A fitted model's guesses for materials that may not exist.

At the ML-DFT (r2SCAN) level, the V-Mn-Pd compound V2MnPd8 (Cm) shows an energy advantage of parallel spin alignment over the best alternative arrangement of -70 meV per magnetic atom.
According to ML-DFT (r2SCAN), YOF (P-1) has a m*_pol (electron) of 2.1 m_e.
At the ML-r²SCAN+rVV10 with HSE06 band edges level, AgYTe2(001) covered by indium borate (10-11) shows a conduction band offset (InBO3 relative to AgYTe2) of 0.0 eV.
At the ML-r²SCAN+rVV10 level, K6MgBr8 (potassium magnesium bromide) (Fm-3m) (at 300 K) shows a wave-like tunneling share of κ_L in percent of 20.